Surrogate-model predictions

Task: estimate the ML-HSE06 result for substitutional Sr on the Hf site next to P occupying one Hf site in baddeleyite-type HfO2 (remark: shallow levels aren't counted).
Answer: position of the -3/-5 level above the VBM 5.54 eV

Task: estimate the ML-predicted HSE06 result for a pair made of Co at an interstitial site and vanadium replacing Si in 4H-SiC.
Answer: binding energy Eb (neutral defects, energy released on pairing) 1.85 eV

Q: What does ML-estimated HSE06 give for the first-neighbour pair formed by B occupying one Al site and La substituting for Al in α-Al2O3 (remark: shallow levels aren't counted)?
A: The 0/-2 level, VBM-referenced is 7.16 eV.

Task: estimate the ML-predicted HSE06 result for a single Be interstitial directly beside Ge occupying one Si site in low quartz (SiO2) (remark: shallow levels aren't counted).
Answer: transition level above valence band (+1/0) 4.68 eV